Estimates, from a fitted model

# ML-estimated lattice thermal conductivity [W/mK]; ML-estimated incompressibility [GPa]; ML-estimated melting point T_m [K]
Zn3BaSb4Ge: 1.24 44.9 1026
Sr3Al0.1Ga0.9Sb3: 0.99 36.7 1359
neodymium iron nickel antimonide (Nd0.91Fe3.75Ni0.25Sb11.97): 1.17 90 1175
Li5Al2Si6: 5.9 61 1085
Cu0.01Ho0.8Gd1.2S3: 1.97 82 1848
Ba2GeSe0.5Te3.5: 0.51 25.2 1290
europium zinc arsenide (Eu2ZnAs2) (space group P6_3/mmc, #194): 0.99 51 1566
Sm-Os-Sn compound SmOsSn: 3.87 115 1855
Ba3MnZn4Sb6: 0.96 43.6 1212
B0.01Ga0.99As: 23.5 76 1428
rubidium sodium holmium telluride (RbNa3Ho2Te5): 0.92 25.0 1324
Bi-Eu-La-Zn compound Bi5EuLa3Zn2: 0.90 49.9 1342
RuF2S (space group Im-3, #204): 6.8 56 855
In3SiTe5: 0.83 26.2 874
silver indium zinc selenide (Ag0.77InZn0.23Se2): 0.81 46.1 1157
Ta0.729Hg0.081CoSb (space group F-43m): 2.29 149 1567